Estimates, from a fitted model

For each compound: ML-estimated thermal conductivity κ [W/m·K]; ML-estimated highest zone-center phonon frequency [cm⁻¹]; ML-estimated Debye characteristic temperature [K]; ML-estimated formation enthalpy [eV/atom]; ML-estimated bulk modulus [GPa]
Ba0.77La0.001F2.23 is 1.7, 428, 259, -3.4, 54
CaPdIn is 39, 200, 226, -0.70, 67
Tl3NbSe4 is 0.35, 284, 118, -0.58, 24
Mg(CdAs)2 [P-3m1, trigonal] is 1.7, 224, 231, -0.39, 56
DyCdCu2 is 33, 186, 248, -0.25, 90
Ca0.999La0.001F2.001 is 10, 327, 513, -4.2, 80
K2Gd2Sb2S9 is 1.0, 379, 217, -1.2, 30
Ag0.06Li1.94ZrTeO6 is 3.9, 822, 572, -2.4, 130
La9Cd3Ga3CoS22 is 1.1, 388, 267, -1.8, 62
YNiAs is 9, 232, 332, -1.1, 100
Cu2SnTe4 is 2.3, 194, 178, -0.19, 40
DyErGdO14Si4Tb [C2/m, monoclinic] is 2.8, 1042, 470, -3.5, 150
Ca3In2P4 is 2.6, 334, 322, -1.0, 55
Al0.4Br0.6N is 3.6, 1583, 218, -0.58, 17
InSnTe3 [R-3, rhombohedral] is 0.57, 203, 151, -0.28, 30
LaSbO2 is 26, 546, 283, -2.7, 90
TiTe3 is 6.7, 254, 186, -0.64, 41
NdAgSO is 1.8, 450, 282, -2.1, 80
Dy4PbSi3O14 is 2.1, 985, 432, -3.3, 150
Ba4YB3O10 is 1.6, 1299, 348, -3.2, 76
Nb2Zr2Pb4O13 is 1.3, 837, 327, -2.5, 100
RbH7O4 is 1.3, 3763, 311, -1.2, 19
KAlPO4F is 2.9, 1128, 570, -3.1, 75
ScNi0.5Ag0.5Sb is 2.7, 241, 315, -0.8, 90
Si7Sb is 17, 505, 463, 0.02, 80
CdGa1.9In0.1S4 is 2.3, 366, 278, -0.9, 46
GdNi2As2 is 16, 287, 287, -0.8, 110
Ca2LaSbO6 is 2.5, 698, 471, -3.0, 130
Cd0.84Mn0.16Te is 1.7, 186, 153, -0.50, 39
Sr3Tl2O6 is 1.7, 550, 302, -2.1, 100
La0.75Ce0.25H0.92I2 is 1.3, 736, 159, -1.5, 25
AlCuTi2 [Fm-3m, cubic] is 24, 333, 456, -0.31, 120